Predictions of a model fitted to DFT for materials that may not exist (not calculations):

| Crystal | Symmetry | Functional | Bandgap calculated with spin–orbit coupling (SOC) [eV] |
|---|---|---|---|
| Cu3O12Rh2Sc5 | P2_1 | ML-DFT-HSE06 | 2.8 |
| Ba5OSSb2 | I4_122 | ML-r2SCAN+rVV10 | 1.0 |
| BaS4Y2 | Cmcm | ML-r2SCAN+rVV10 | 1.6 |
| Al15CrO32Zn8 | R-3m | ML-DFT-HSE06 | 5.1 |
| Sc3Te2Y | C2/m | ML-r2SCAN+rVV10 | 0.0 |
| K2LaSbSe4 | P2/m | ML-r2SCAN+rVV10 | 1.5 |
| YPtCuSi2 | I-4m2 | ML-DFT-r2SCAN | 0.0 |
| CsGa6Ge2LiSb4 | Pmn2_1 | ML-DFT-HSE06 | 0.5 |
| Ca9CrRh4Te4 | Pmmm | ML-DFT-HSE06 | 0.1 |
| Au2Sb4Sr3Zn2 | P-3m1 | ML-DFT-HSE06 | 0.0 |
| Cu12Fe4Rh9Zn2 | Pbcm | ML-DFT-r2SCAN | 0.0 |
| C2CsKPd | C2/m | ML-DFT-HSE06 | 2.3 |